Surrogate-model predictions

Compound  Theory  Work of separation per unit area [J/m²]
Cs2HgO2(001)/OsP2(101) interface  ML-predicted r²SCAN+rVV10  0.63
Ta3N5(001)/Al6Ge5(10-11) interface  ML-predicted r²SCAN+rVV10  1.74
Fm-3m Ir(111) on Pnma Pt3Ge2(100)  ML-predicted r²SCAN+rVV10  3.52
Lu2Ti2O7(110)/ScAlO3(100) interface  ML-predicted r²SCAN+rVV10  1.46